LiAu3In (space group Cm) by ML-r²SCAN -> ε″ (interband, 1 eV) 42
Ag8Ga (space group I4/mmm) by ML-r²SCAN -> bulk modulus 102 GPa